Estimates, from a fitted model

Columns: ML-estimated band gap energy [electronvolts]; ML-estimated characteristic Debye temperature [kelvins]
Cs3Sb2I8.55Br0.45 = 1.97, 112
MnO8W3Zn = 1.45, 381
CsCuIn2Se4 = 1.44, 173
MoNd2NiO6 = 0.69, 412
LaY0.25Nd0.75O3 = 5.05, 394
Li4.3Ga0.7TeO6 = 4.74, 570
K2MgGe3Se8 = 2.21, 179
CdGdNaO3 = 4.00, 353
F2 = 6.13, 157
Cs4Sn3Pd0.05Pb0.95I12 = 1.26, 115
Sn0.35Te0.4Pb0.65Se0.6 = 0.12, 183
Tm0.97Y0.03S2 = 1.94, 301
PbS3Zn2 = 2.15, 238
Ba1.85Zn0.15Ca2B4O10 = 5.50, 392
HoTlGeS4 = 2.51, 212
cubic Ca2.82Ce1.18Bi3 (space group I-43d, no. 220) = 0.19, 195
HoSe2Tl = 1.50, 182
TiO1.4S0.6 = 1.54, 517
Mn0.5Zn1.5GeS4 = 2.81, 301
triclinic Br4CrO (space group P-1, no. 2) = 1.37, 149
LiNaSeO4 (space group P31c) = 5.17, 377
CuAuS4 (space group P21/m) = 0.94, 268
Ga6S7 = 2.63, 260
cubic WO2.69F0.31 (space group Pm-3m, no. 221) = 3.31, 366
Ca2BeN2 = 2.21, 515
Tl0.97Rb0.03Br = 2.82, 122
Zn0.39Mn2.61O4 = 2.21, 493
CaF9Re = 3.63, 234
orthorhombic Cs2Ba3P3.3As0.7O14 (space group P212121, no. 19) = 5.65, 284
Nb1.9V0.1Tl3CuSe12 (space group P21/c) = 0.80, 163
ZrBaS0.38Se2.62 = 1.28, 229
Sb11.99Bi0.01PS20 = 1.76, 207